Rough figures, taken from calculations and perturbed at random.

The short answer is that the approximate r²SCAN upper-bound estimate of the three-dimensional migration energy barrier for migration of the Ta(Ti)–V(Ti) pair in rutile titanium(IV) oxide (q = -3) is 2.92 eV.
This section concerns monolayer GeS on Ti(11-20) (remark: the sheet didn't stay whole), whose unrelaxed work of separation W_sep in approximate r²SCAN+rVV10 is about 8.58 J/m2.
According to approximate HSE06, the complex binding energy (> 0 is attractive) for Fermi level in the middle of the gap for the O–N complex (O(i)–N(i)) in 4H-carborundum (remark: N_i–O_i can rearrange into a lower defect; the host may rearrange around N_i–O_i(+1); N_i can rearrange into a lower defect) equals about 2.01 eV.
When the Sr–C complex (Sr(Hf)–C(O)) in hafnium zirconate (Pc, chemically ordered alloy) (remark: the host may rearrange around C_O–Sr_Hf(+2); the host may rearrange around C_O(+4)) is treated with approximate HSE06, the complex binding energy (> 0 is attractive) for C(O) (q = +4) + Sr(Hf) (q = -2) -> (C(O)–Sr(Hf)) (q = +2) is 1.40 eV.
System: C on O's site next to N on O's site in monoclinic ZrO2 (P21/c) (remark: a level of C_O–N_O may be missing); functional: approximate HSE06; (3+/2+) triple donor level above the valence band: 3.1 eV.
For a Sr atom occupying a La lattice site in hexagonal lanthanum sesquioxide, the (0/−) acceptor level above the valence band expected from approximate PBE0 is 1.11 eV.
The approximate r²SCAN value of the (+/0) donor level above the valence band for the Ta–Sr complex (Ta(Hf)–Sr(Hf)) in monoclinic hafnium(IV) oxide (P2_1/c) (remark: the host may rearrange around Sr_Hf–Ta_Hf(+1)) is about -0.05 eV.
We consider monolayer WSTe stacked on monolayer Mo0.5W0.5S2 (remark: this method failed a lab check: barrier for holes), for which the approximate r²SCAN+rVV10 with HSE06 band edges VBM of Mo0.5W0.5S2 relative to WSTe is about -1.48 eV.
If you need the (3−/6−) transition level above the valence band for the H–Ti complex (H(i)–Ti(Hf)) in hafnium(IV) oxide (Pca2_1) (remark: some electrons of Ti_Hf–H_i(-6) may be the host's own; Ti_Hf–H_i(-6) may not be converged), approximate HSE06 gives 5.17 eV.
Within the approximate HSE06 approximation, the complex binding energy (> 0 is attractive) for neutral defects for the N–N complex (N(P)–N(P)) in gallium monophosphide takes the value -0.18 eV.
The VBM of GaS relative to In2Se3-tet obtained with approximate r²SCAN+rVV10 with HSE06 band edges for In2Se3-tet on GaS (remark: this method failed a lab check: barrier for holes) is about -1.7 eV.
Our approximate r²SCAN estimate of the migration barrier for 3D percolation for migration of the Ag(Ni)–V(Ni) pair in orthorhombic nickel monosilicide is 2.33 eV.
Density functional theory with approximate LDA (Quantum ESPRESSO, on a learned potential's structure) puts the average segregation energy per defect for a Σ13(320) grain boundary in Ir with Cl for its roomy atom at -2.9 eV.
Based on approximate r²SCAN, the maximum saddle-point energy of jumps in which the solute moves for migration of the O(N)–V(N) pair in hexagonal boron nitride (q = +2) (remark: The guest and the vacancy have formal charges of one sign, so they may repel, and be kept together only by the definition; At the highest saddle the closed shell isn't the lowest electronic state) is estimated at 6.1 eV.
According to approximate r²SCAN, the (+/−) transition level above the valence band for Al on Si's site next to a vacancy of O in Si2N2O (Cmc21) equals 0.88 eV.
[approximate r²SCAN] The metastable (2+/+) double donor level above the valence band for the In–Cl complex (In(Zn)–Cl(Se)) in zinc monoselenide is 1.16 eV.
The predicted complex binding energy (> 0 is attractive) for P(Si) (q = +1) + V(Si) (q = 0) -> (P(Si)–V(Si)) (q = +1) for the vacancy–P complex (V(Si)–P(Si)) in 4H-carborundum (P6_3mc) (remark: P_Si–v_Si(+1) can rearrange into a lower defect; P_Si–v_Si can rearrange into a lower defect; v_Si can rearrange into a lower defect), using approximate HSE06, is 0.07 eV.
